Within ML-r2SCAN+rVV10, a-Ti0.54Ta0.33Nb0.13Ox (remark: a learned potential made the glass) is found to have a formation energy relative to the pure elements of -3.14 eV per atom.
Within ML-DFT (r2SCAN), amorphous Co51B25Nb13Fe11 (remark: a learned potential made the glass) is found to have a formation energy relative to the pure elements of -0.06 eV per atom.
a-Se0.57Te0.26Si0.17 was studied in ML-r2SCAN+rVV10 (remark: a learned potential made the glass), where its formation energy relative to the pure elements equals -0.16 eV per atom.
amorphous Ta38H41Ti21 was studied in ML-DFT (r2SCAN) (remark: a learned potential made the glass), where its formation energy relative to the pure elements equals -0.24 eV per atom.
Within ML-r2SCAN+rVV10, amorphous Zr41Al36Ta23 oxide (remark: a learned potential made the glass) is found to have a formation energy relative to the pure elements of -3.35 eV per atom.
a-HfTiZrOx (Hf:Ti:Zr = 68:23:9) was studied in ML-r2SCAN+rVV10 (remark: a learned potential made the glass), where its formation energy relative to the pure elements equals -3.64 eV per atom.
amorphous Ti68Nb15Si17 was studied in ML-DFT (r2SCAN) (remark: a learned potential made the glass), where its formation energy relative to the pure elements equals -0.19 eV per atom.
Within ML-DFT (r2SCAN), a-P0.76Ta0.14Al0.1 (remark: a learned potential made the glass) is found to have a formation energy relative to the pure elements of -0.27 eV per atom.
a-Ta0.54Ba0.27Hf0.19Ox was studied in ML-r2SCAN+rVV10 (remark: a learned potential made the glass), where its formation energy relative to the pure elements equals -3.30 eV per atom.
Co0.52Ta0.35B0.13 metallic glass was studied in ML-DFT (r2SCAN) (remark: a learned potential made the glass), where its formation energy relative to the pure elements equals -0.05 eV per atom.
Within ML-r2SCAN+rVV10, amorphous silicon hafnium oxynitride (Si0.89Hf0.11O1.825N0.117) (remark: a learned potential made the glass) is found to have a formation energy relative to the pure elements of -2.89 eV per atom.
a-La0.41Te0.26Si0.22B0.11Ox was studied in ML-r2SCAN+rVV10 (remark: a learned potential made the glass), where its formation energy relative to the pure elements equals -2.77 eV per atom.
Within ML-r2SCAN+rVV10, a-Se0.64Si0.26As0.1 (remark: a learned potential made the glass) is found to have a formation energy relative to the pure elements of -0.31 eV per atom.
Within ML-r2SCAN+rVV10, a-Hf0.42Ga0.36Al0.22Ox (remark: a learned potential made the glass) is found to have a formation energy relative to the pure elements of -3.04 eV per atom.
Within ML-r2SCAN+rVV10, amorphous titanium lutetium oxynitride (Ti0.88Lu0.12O0.776N0.776) (remark: a learned potential made the glass) is found to have a formation energy relative to the pure elements of -2.41 eV per atom.
Within ML-r2SCAN+rVV10, amorphous hafnium silicon boron oxynitride (Hf0.36Si0.35B0.29O1.026N0.553) (remark: a learned potential made the glass) is found to have a formation energy relative to the pure elements of -2.41 eV per atom.